Task: estimate the ML-r2SCAN and r2SCAN+rVV10 result for ZnGeSb2 [No. 122].
Answer: optical permittivity ε_opt 18

Q: What does ML-r²SCAN give for Ac2O3 [No. 164]?
A: The optical permittivity ε_opt is 4.2.

Task: estimate the ML-r²SCAN result for CaBi2ZrO6 [R3].
Answer: optical permittivity ε_opt 5.1

Task: estimate the ML-r²SCAN result for Ba2UVCrCuS8 [No. 12].
Answer: optical permittivity ε_opt 8

Task: estimate the ML-r2SCAN+U and HSE06 result for Pb6SnO8 [No. 225].
Answer: optical permittivity ε_opt 5.2

Task: estimate the ML-HSE result for K9Rb2Hf6AgO18 [No. 1].
Answer: optical permittivity ε_opt 3.0

Q: What does ML-r²SCAN give for GeTa2O7 [No. 52]?
A: The optical permittivity ε_opt is 4.5.

Q: What does ML-HSE give for CuHgBeGaTe4 [I-4]?
A: The optical permittivity ε_opt is 9.

Q: What does ML-r2SCAN and r2SCAN+rVV10 give for K2NaGaAs2 [No. 72]?
A: The optical permittivity ε_opt is 6.5.

Task: estimate the ML-HSE result for YH3 [No. 62].
Answer: optical permittivity ε_opt 6.5

Q: What does ML-r2SCAN and r2SCAN+rVV10 give for BeCdSe2 [No. 160]?
A: The optical permittivity ε_opt is 6.2.

Task: estimate the ML-HSE result for Mn3SiSe2F6 [No. 5].
Answer: optical permittivity ε_opt 3.6

Q: What does ML-HSE give for Sc3InO6 [No. 148]?
A: The optical permittivity ε_opt is 3.9.

Task: estimate the ML-r²SCAN result for Mn3SnO8 [No. 186].
Answer: optical permittivity ε_opt 6.2

Task: estimate the ML-HSE result for Hf3CO4 [No. 144].
Answer: optical permittivity ε_opt 6.0

Q: What does ML-r²SCAN give for Cs3AcTa2O8 [No. 164]?
A: The optical permittivity ε_opt is 3.0.

Task: estimate the ML-r²SCAN result for CdAlSbTe [No. 31].
Answer: electronic dielectric permittivity εel (r2SCAN meta-GGA) 9

Q: What does ML-r²SCAN give for Er2MgSe4 [No. 62]?
A: The electronic dielectric permittivity εel (r2SCAN meta-GGA) is 5.7.

Q: What does ML-HSE06, on the structure from r2SCAN give for PtSnO4 [Cmmm]?
A: The electronic contribution to the relative permittivity at the HSE06 level is 5.4.

Q: What does ML-HSE give for MnCuAgF6 [No. 113]?
A: The optical permittivity ε_opt is 2.9.

Q: What does ML-r²SCAN give for RbSbP2S6 [No. 4]?
A: The electronic dielectric permittivity εel (r2SCAN meta-GGA) is 5.2.

Q: What does ML-HSE give for Sr4SnS5 [No. 79]?
A: The optical permittivity ε_opt is 5.2.

Task: estimate the ML-r²SCAN result for Sr2ZrO4 [No. 55].
Answer: electronic dielectric permittivity εel (r2SCAN meta-GGA) 3.8

Task: estimate the ML-r²SCAN result for C6H6AgClO4 [Cmcm].
Answer: optical permittivity ε_opt 3.0

Q: What does ML-r2SCAN and HSE06 give for SrWSiN4 [No. 29]?
A: The optical permittivity ε_opt is 4.6.

Task: estimate the ML-r2SCAN and HSE06 result for Sr6TcSn2O12 [No. 1].
Answer: optical permittivity ε_opt 3.8

Task: estimate the ML-HSE result for Cd2MgO4 [No. 55].
Answer: optical permittivity ε_opt 4.6

Q: What does ML-r²SCAN give for BaNb2O6 [No. 62]?
A: The optical permittivity ε_opt is 4.8.

Task: estimate the ML-HSE result for Ag2AlCrO4 [P-3m1].
Answer: optical permittivity ε_opt 5.5

Task: estimate the ML-r²SCAN result for CoP2O6 [C2/c].
Answer: optical permittivity ε_opt 2.9

Task: estimate the ML-HSE result for ordered CaI0.4Cl1.6 [No. 160].
Answer: optical permittivity ε_opt 2.8

Task: estimate the ML-HSE result for Sr2MgAsP [No. 36].
Answer: optical permittivity ε_opt 7.0